Surrogate-model predictions

ML-r2SCAN run on HfO2 (P21/c), migration of interstitial Fe, monoclinic, charge +2 finished: migration barrier = 3.42 eV
ML-estimated HSE06 run on 3C-SiC, Sn(i) with charge 0 finished: migration barrier = 2.3 eV
ML-HSE06 run on hexagonal GaN, Ca on Ga's site next to Sc on Ga's site finished: energy released by the reaction Ca_Ga(+1) + Sc_Ga(0) → Ca_Ga–Sc_Ga(+1) = 0.07 eV
estimated HSE06 run on beta-Ga2O3, nearest-neighbor pair of a copper interstitial and a Cl_O substitution (remark: shallow levels aren't counted) finished: +3/+2 ionization level above the VBM = 1.49 eV
surrogate r2SCAN run on θ-Al2O3, Si substituting O and migrating via a O vacancy in charge state +2 finished: long-range migration barrier = 2.66 eV